Estimates from a network trained on simulations for real and hypothetical materials.

Zn$_2$GaO$_2$N (space group #36), (010) facet, from the bulk band edges by ML-r²SCAN → ionization potential 6.13 eV